Cl substituting for S (Cl_{S}) in rhombohedral AsCdInS (space group R3m, No. 160) was studied in ML-r2SCAN+rVV10 with HSE06 band edges (remark: further charges may be stable), where its (0/−) level relative to the valence band maximum equals 1.2 eV. Mg on Y's site in Y2WO6 (space group P212121) was studied in ML-r2SCAN with HSE06 band edges (remark: further charges may be stable), where its (0/−) level relative to the valence band maximum equals 1.3 eV. Within ML-hybrid DFT (HSE06), Mg on Al's site in InAl2As3 (space group Cc) (remark: further charges may be stable) is found to have a (0/−) level relative to the valence band maximum of 0.0 eV. N on O's site in La3GaO6 (space group Cmc21) was studied in ML-hybrid DFT (HSE06) (remark: further charges may be stable), where its (0/−) level relative to the valence band maximum equals 2.3 eV. Within ML-r2SCAN with HSE06 band edges, the P vacancy (V_{P}) in triclinic AlBeGa₂O₈P (space group P1, No. 1) (remark: further charges may be stable) is found to have a (0/−) level relative to the valence band maximum of 2.6 eV. Within ML-hybrid DFT (HSE06), N substituting for Te (N_{Te}) in rhombohedral Mg₃O₆Te (space group R3̄, No. 148) (remark: further charges may be stable) is found to have a (0/−) level relative to the valence band maximum of 2.0 eV. Within ML-r2SCAN with HSE06 band edges, S substituting for F (S_{F}) in monoclinic Au₂CsF₇ (space group C2/c, No. 15) (remark: further charges may be stable) is found to have a (0/−) level relative to the valence band maximum of 3.1 eV. N substituting for S (N_{S}) in tetragonal LaPS₄ (space group I4₁/acd, No. 142) was studied in ML-r2SCAN+rVV10 with HSE06 band edges (remark: further charges may be stable), where its (0/−) level relative to the valence band maximum equals 0.9 eV. Within ML-r2SCAN+rVV10 with HSE06 band edges, a Se antisite on the In site (Se_{In}) in monoclinic ordered AgInTe₀.₅Se₁.₅ (space group C2, No. 5) (remark: further charges may be stable) is found to have a (0/−) level relative to the valence band maximum of 0.6 eV. N substituting for As (N_{As}) in orthorhombic As₄Sr₃ (space group Fdd2, No. 43) was studied in ML-DD-RSH-CAM (remark: further charges may be stable), where its (0/−) level relative to the valence band maximum equals 1.3 eV. Within ML-r2SCAN+rVV10 with HSE06 band edges, F substituting for O (F_{O}) in monoclinic OS₁₃Si₂Y₆ (space group Cm, No. 8) (remark: further charges may be stable) is found to have a (0/−) level relative to the valence band maximum of 2.4 eV. Within ML-r2SCAN+rVV10 with HSE06 band edges, Mg substituting for Bi (Mg_{Bi}) in trigonal BiI₃ (space group P3̄1m, No. 162) (remark: further charges may be stable) is found to have a (0/−) level relative to the valence band maximum of 0.8 eV.